{"formula": "amorphous SiO2/HfO2 stack with an oxide layer whose cations are 50% aluminum and 50% molybdenum", "xc": "ML-r2SCAN", "remark": "a learned potential made the glass; this method failed a lab check; the HfO2 is largely crystalline", "threshold shift [V]": 0.028}
{"formula": "amorphous SiO2/HfO2 stack with an oxide layer whose cations are 50% tungsten and 50% holmium", "xc": "ML-r2SCAN", "remark": "a learned potential made the glass; this method failed a lab check; the HfO2 is largely crystalline", "threshold shift [V]": -0.177}
{"formula": "amorphous SiO2/HfO2 stack with an oxide layer whose cations are 50% carbon and 50% tungsten", "xc": "ML-r2SCAN", "remark": "a learned potential made the glass; this method failed a lab check; the HfO2 is largely crystalline", "threshold shift [V]": -0.342}
{"formula": "amorphous SiO2–HfO2 dielectric stack incorporating an interlayer of molybdenum oxide", "xc": "ML-r2SCAN", "remark": "a learned potential made the glass; this method failed a lab check; the HfO2 is largely crystalline", "threshold shift [V]": -0.245}
{"formula": "amorphous SiO2/HfO2 stack with an oxide layer whose cations are 75% tungsten and 25% indium", "xc": "ML-r2SCAN", "remark": "a learned potential made the glass; this method failed a lab check; the HfO2 is largely crystalline", "threshold shift [V]": -0.209}
{"formula": "amorphous SiO2/HfO2 with an oxide layer of 75% Po and 25% Y", "xc": "ML-r2SCAN", "remark": "a learned potential made the glass; this method failed a lab check; the HfO2 is largely crystalline", "threshold shift [V]": -0.780}
{"formula": "amorphous SiO2/HfO2 stack with an oxide layer whose cations are 50% bismuth and 50% titanium", "xc": "ML-r2SCAN", "remark": "a learned potential made the glass; this method failed a lab check; the HfO2 is largely crystalline", "threshold shift [V]": -0.402}
{"formula": "amorphous SiO2/HfO2 stack with an oxide layer whose cations are 50% praseodymium and 50% yttrium", "xc": "ML-r2SCAN", "remark": "a learned potential made the glass; this method failed a lab check; the HfO2 is largely crystalline", "threshold shift [V]": -0.525}
{"formula": "amorphous SiO2/HfO2 stack with an oxide layer whose cations are 50% actinium and 50% cerium", "xc": "ML-r2SCAN", "remark": "a learned potential made the glass; this method failed a lab check; the HfO2 is largely crystalline", "threshold shift [V]": -0.540}
{"formula": "amorphous SiO2/HfO2 stack with an oxide layer whose cations are 75% vanadium and 25% samarium", "xc": "ML-r2SCAN", "remark": "a learned potential made the glass; this method failed a lab check; the HfO2 is largely crystalline", "threshold shift [V]": -0.259}
{"formula": "amorphous SiO2/HfO2 with an oxide layer of 75% Sr and 25% Sm", "xc": "ML-r2SCAN", "remark": "a learned potential made the glass; this method failed a lab check; the HfO2 is largely crystalline", "threshold shift [V]": -1.026}
{"formula": "amorphous SiO2/HfO2 stack with an oxide layer whose cations are 75% calcium and 25% lutetium", "xc": "ML-r2SCAN", "remark": "a learned potential made the glass; this method failed a lab check; the HfO2 is largely crystalline", "threshold shift [V]": -0.737}
{"formula": "amorphous SiO2/HfO2 stack with an oxide layer whose cations are 75% strontium and 25% vanadium", "xc": "ML-r2SCAN", "remark": "a learned potential made the glass; this method failed a lab check; the HfO2 is largely crystalline", "threshold shift [V]": -0.917}
{"formula": "amorphous SiO2/HfO2 stack with an oxide layer whose cations are 75% yttrium and 25% radium", "xc": "ML-r2SCAN", "remark": "a learned potential made the glass; this method failed a lab check; the HfO2 is largely crystalline", "threshold shift [V]": -0.636}
{"formula": "amorphous SiO2/HfO2 stack with an oxide layer whose cations are 50% dysprosium and 50% thulium", "xc": "ML-r2SCAN", "remark": "a learned potential made the glass; this method failed a lab check; the HfO2 is largely crystalline", "threshold shift [V]": -0.316}
{"formula": "amorphous SiO2/HfO2 stack with an oxide layer whose cations are 75% aluminum and 25% lithium", "xc": "ML-r2SCAN", "remark": "a learned potential made the glass; this method failed a lab check; the HfO2 is largely crystalline", "threshold shift [V]": -0.293}